| Formula | Symmetry | Functional | Vibrational free energy (1000 K) [meV/atom] |
|---|---|---|---|
| CrSc2VO6 | P1, no. 1 | ML-r2SCAN+U | -174 |